Estimates, from a fitted model

Each compound, then its ML-estimated refractive index
KRb6FeSe3Cl22: 1.9
AlOF (aluminum fluoride oxide) [#166]: 1.6
Rb2Ni2Se3O12: 1.7
H2O4Sb2: 2.0
AgLa(WO4)2: 2.1
N0.99O0.01H4MnF3 [#221]: 1.5
Mn3Ga2(GeO4)3: 1.9
Rb4SrSi2F14: 1.4